Sr4CrNbO8 in Cmmm / ML-r2SCAN+U / electron effective mass m* 0.9 m₀
Bi2TaON3 in Immm / ML-r²SCAN / electron effective mass m* 0.24 m₀
W2TcSe6 in F-43m / ML-r2SCAN+rVV10 / electron effective mass m* 1.5 m₀
Ba6Co3LuO12 in C2 / ML-r2SCAN+U / electron effective mass m* 31 m₀
Ba2ZrPoO6 in Fm-3m / ML-r²SCAN / electron effective mass m* 0.6 m₀
TlAgZn14S16 in Cm / ML-r²SCAN / electron effective mass m* 0.23 m₀
BaHfN2 in P4_2mc / ML-r²SCAN / electron effective mass m* 0.4 m₀
LiAlCl4 in P-42c / ML-r2SCAN+rVV10 / electron effective mass m* 0.5 m₀
Sr2CaHgMo4O16 in P-4 / ML-r²SCAN / electron effective mass m* 2.5 m₀
Pb2ZrTiO8 in P2/c / ML-r2SCAN+rVV10 / electron effective mass m* 0.6 m₀
RbNaSnO3 in R-3 / ML-r²SCAN / electron effective mass m* 0.4 m₀
Ac2UO6 in Pnnm / ML-r²SCAN / electron effective mass m* 26 m₀
cobaltaustinite (CaCo(AsO4)(OH)) / ML-r2SCAN+U / electron effective mass m* 0.5 m₀
Ca2(CN2)I2 in C2/m / ML-r²SCAN / electron effective mass m* 0.9 m₀
C4H4BrCuO4PS in P2_1/c / ML-r2SCAN+rVV10 / electron effective mass m* 18 m₀
Sc(IO3)3 in R-3 / ML-r2SCAN+rVV10 / electron effective mass m* 1.7 m₀
C9H20Cl2O4Ti in P-1 / ML-r2SCAN+rVV10 / electron effective mass m* 31 m₀
Ba2CaIn2O6 in I4/mmm / ML-r²SCAN / electron effective mass m* 0.4 m₀
RbPuO4 in C2/c / ML-r²SCAN / electron effective mass m* 4 m₀
C24H30CdN4O10Cr2 in C2 / ML-r2SCAN+rVV10 / electron effective mass m* 21 m₀
Ca4F2(CO3)(OH)12·5H2O in P1 / ML-r2SCAN+rVV10 / electron effective mass m* 0.6 m₀
CuScPbTe3 in Cmc2_1 / ML-r²SCAN / electron effective mass m* 0.6 m₀
Tl3AgMn2F8 in P-3m1 / ML-r2SCAN+U+rVV10 / electron effective mass m* 0.6 m₀
C13H9BrO in P-1 / ML-r2SCAN+rVV10 / electron effective mass m* 6 m₀
C14H16ClMgO4 in P2_1 / ML-r2SCAN+rVV10 / electron effective mass m* 10 m₀
KScMo3O8 in P6_3mc / ML-r2SCAN+U / electron effective mass m* 11 m₀
Li16Ta15NbO48 in Cm / ML-r²SCAN / electron effective mass m* 1.3 m₀
Sr7Cu8FeO16 in Fmm2 / ML-r2SCAN+U / electron effective mass m* 1.0 m₀
Rb2NaAlSb2 in Ibam / ML-r2SCAN+rVV10 / electron effective mass m* 0.6 m₀
LiCaMg3TlC4O13 in R32 / ML-r2SCAN+rVV10 / electron effective mass m* 1.8 m₀
Ca2Ta2O7 in C2/m / ML-r2SCAN, without spin-orbit coupling, over all directions / electron effective mass m* 2.5 m₀
Be2ZnPo3 in Fdd2 / ML-r²SCAN / electron effective mass m* 0.15 m₀